Estimates, from a fitted model

Table. ML-estimated mean atomic volume [Å^3].
NpZnH6O3F6 10.2
UErO4F 13.9
U2As7Pd12 16.5
VUHO6 14.0
ThH2CAs2O8 (Pna21, no. 33) 13.2
Cl2I2O15U 15.8
LiZnC0.4U0.6O4H (Pmn21, no. 31) 11.3
ClKS3U 27
UGaSn 23
Y5PuMg2Al2Ru2 24
ThW2O8 16.1
UTi2GeS5 19.3
Al2U3O12 14.3
NaUCoO5 12.6
Cs2UAs3Se6 32
U3Co3Br12O11 24
K4UB2S2O14 15.1
PH5NpC5IO 14.8
UAsTi4N2O6 12.3
RbU2P3O12 (P21/c, no. 14) 14.5
RbUI3 42
ThMn4Zn3O12 10.6
Rb2ThAs2S8 28
P21/c CsThH6C2F5 13.1
P21/c BaTh2Se5 28
BaUZn2O6 13.6
Cs3USe4O16 18.5
CsThAgS3 28
PoIn 33
Rb2UCl4O2 (P21/c, no. 14) 27
Na2U3P4O20 (P-1, no. 2) 14.3
UAl13 17.8